Estimates for ideal, clean interfaces

* hexagonal TlInS₂ (0001)/cubic CdTe (110) stack: surrogate r2SCAN+rVV10 work of separation 0.34 J/m²
* tetragonal TiAl₃ (001)/hexagonal SrPd₅ (0001) stack: surrogate r2SCAN+rVV10 work of separation 5.09 J/m²
* rhombohedral HgIn (011̄2)/cubic NbO (100) stack: surrogate r2SCAN+rVV10 work of separation 2.31 J/m²
* cubic Mo (110)/cubic TiW (111) [bcc (111)] stack: surrogate r2SCAN+rVV10 work of separation 4.77 J/m²
* trigonal Co₂AlSi₂ (0001)/orthorhombic Nb₂B₃ (010) stack: surrogate r2SCAN+rVV10 work of separation 4.28 J/m²
* tetragonal CdZnTe₂ (001) [zincblende (100)]/rhombohedral Ca₂AsI (101̄4) stack: surrogate r2SCAN+rVV10 work of separation 0.71 J/m²
* P42/mnm FeF2(001) on P21/c HfO2(11-1): surrogate r2SCAN+rVV10 work of separation 1.48 J/m²
* orthorhombic WP₂ (010)/tetragonal AgGaTe₂ (101) stack: surrogate r2SCAN+rVV10 (remark: this method failed a lab check: work of separation) work of separation 0.62 J/m²
* orthorhombic Ti₆Ge₅ (010)/cubic HfPdSn (110) stack: surrogate r2SCAN+rVV10 (remark: this method failed a lab check: work of separation) work of separation 2.71 J/m²
* hexagonal Mg (0001)/cubic Y₂C₃ (110) stack: surrogate r2SCAN+rVV10 work of separation 1.45 J/m²
* film of Sr (111) on B₂O₃ (011̄1): surrogate r2SCAN+rVV10 (remark: this method failed a lab check: a work of adhesion's change between two substrates) work of separation 0.54 J/m²
* hexagonal Hf₅Al₃N (101̄0)/tetragonal PbTiO₃ (210) stack: surrogate r2SCAN+rVV10 (remark: this method failed a lab check: work of separation) work of separation 2.27 J/m²
* film of Cu (111) on CaF₂ (110): surrogate r2SCAN+rVV10 (remark: this method failed a lab check: a work of adhesion's change between two substrates) work of separation 0.52 J/m²
* cubic ThP (100)/rhombohedral Cs₂O (0001) stack: surrogate r2SCAN+rVV10 (remark: this method failed a lab check: work of separation) work of separation 0.33 J/m²
* film of AgMg (110) on YTaO₄ (010): surrogate r2SCAN+rVV10 (remark: this method failed a lab check: a work of adhesion's change between two substrates) work of separation 0.75 J/m²
* cubic GaAs (100)/tetragonal Ba₂CaWO₆ (110) stack: surrogate r2SCAN+rVV10 work of separation 1.46 J/m²
* cubic Pt (111)/orthorhombic Y₃TaO₇ (110) stack: surrogate r2SCAN+rVV10 (remark: this method failed a lab check: work of separation) work of separation 1.65 J/m²
* orthorhombic Nb₂C (100)/cubic Rh (100) stack: surrogate r2SCAN+rVV10 work of separation 4.47 J/m²
* Ca(001) on RhSi(001) (FeSi structure): surrogate r2SCAN+rVV10 (remark: this method has passed no lab check, and failed one on pairs that react) work of separation 2.44 J/m²
* monoclinic ZrS₃ (001)/cubic ZnTe (100) stack: surrogate r2SCAN+rVV10 work of separation 0.25 J/m²
* Fd-3m ScNi2(110) on P42/mnm IrO2(110): surrogate r2SCAN+rVV10 work of separation 4.44 J/m²
* rhombohedral TlErS₂ (0001)/trigonal La₂O₃ (0001) stack: surrogate r2SCAN+rVV10 work of separation 0.28 J/m²
* orthorhombic Fe₃Al₂Si₄ (010)/hexagonal La (0001) stack: surrogate r2SCAN+rVV10 work of separation 2.9 J/m²
* orthorhombic K₂SO₄ (100)/cubic GaN (111)A stack: surrogate r2SCAN+rVV10 work of separation 0.35 J/m²